Values estimated by a neural network (not calculations)

With ML-r2SCAN+rVV10, we obtain for the Hf(0001)/MgB-terminated MgB2(10−14) (aluminium diboride type) interface (remark: this method failed a lab check) a reversible work per unit area to separate the interface into two free surfaces of 3.40 J/m^2.
With ML-r2SCAN meta-GGA, we obtain for CoNb2Tb (Amm2) (remark: 4f levels left out) an estimated band gap of 0.00 eV.
Calculations on amorphous Sn40Cu23In22Ge15 oxide with ML-r2SCAN+rVV10 (remark: a learned potential made the glass) yield an energy of formation of -1.68 eV per atom.
With ML-r2SCAN+rVV10 with HSE06 band edges, we obtain for the Sn(101)/1L-BiOI contact (remark: this method failed a lab check) a Schottky barrier Φn of -0.37 eV.
Calculations on Ni2RhZn3 (Cmmm) with ML-r2SCAN meta-GGA yield an unscreened plasma frequency of 4.97 eV.
With ML-r2SCAN+rVV10, we obtain for Ti(0001) grown on pyrochlore Nd2Zr2O7(110) (remark: this method failed a lab check) a work per unit area to separate the interface into two free surfaces of 1.79 J/m^2.
With ML-r2SCAN meta-GGA, we obtain for CeO16Ti7 (P2_1/m) an average LTC at 300 K excluding isotope scattering, from r2SCAN Boltzmann transport calculations of 2.69 W/(m K).
With ML-HSE06 hybrid DFT, we obtain for KTl4Al5Ge5O20 (P-4) (remark: without LO-TO splitting) a highest-frequency Γ mode without LO–TO splitting of 986 cm^-1.
Calculations on As3Br6H16HgN (I-4m2) with ML-r2SCAN meta-GGA (remark: without LO-TO splitting) yield a highest-frequency Γ mode without LO–TO splitting of 3119 cm^-1.
With ML-r2SCAN meta-GGA, we obtain for the point defect V_O× in HfO24Pd8Ta7 (P2) (O-rich) a defect formation energy of 3.69 eV.
With ML-r2SCAN meta-GGA, we obtain for C23H34O3 (P1) a static relative permittivity of 3.67.
Calculations on Be7CdLi16Se16 (Cmc2_1) with ML-r2SCAN meta-GGA yield a modulus of rigidity (G) of 25.7 GPa.